Surrogate-model predictions

monoclinic ZrO2 in P21/c, nearest-neighbour configuration of Nb occupying one Zr site and one Mg atom in place of a host Zr atom by ML-HSE06 (remark: shallow levels aren't counted) -> +2/+1 level, VBM-referenced 0.51 eV
theta-Al2O3, Ni at an interstitial site as a nearest neighbour of substitutional C on the O site by ML-estimated HSE06 (remark: shallow levels aren't counted) -> +2/+1 charge-state transition energy above the VBM 2.21 eV